Machine-learning estimates, not calculations

Calculations on the first-neighbour pair formed by the Fe_i defect and an extra N atom between lattice sites in monoclinic HfO2 with surrogate HSE06 (remark: shallow levels aren't counted) yield a transition level above valence band (+1/0) of 2.91 eV.